Estimated by a model fitted to DFT

- m-HfO2, 1NN complex of As occupying one O site with Nb occupying one Hf site: ML-predicted HSE06 (remark: shallow levels aren't counted) location of ε(+6/+4) above the valence band edge 1.41 eV